Machine-learning estimates, not calculations

Calculations on Pnma YF3(010) on I4/mmm Ba2ZnN2(001) with ML-estimated r2SCAN+rVV10 yield an ideal work of separation (W_sep) of 0.51 J/m².